A fitted model's guesses for known or invented materials:

We ran ML-r²SCAN on LaBiO3 (P63cm, No. 185) (at 300 K) and found that its thermal diffusivity of the lattice is 1.73 mm²/s. When ordered CsSe0.5S0.5 (Imm2, No. 44) (at 300 K) is calculated with ML-r2SCAN+rVV10, the thermal diffusivity of the lattice is 0.72 mm²/s. We ran ML-r²SCAN on CuCa2SrF8 (P-1, No. 2) (at 300 K) and found that its thermal diffusivity of the lattice is 0.70 mm²/s. We ran ML-r2SCAN+rVV10 on CN (R3m, No. 160) (at 300 K) and found that its thermal diffusivity of the lattice is 88 mm²/s.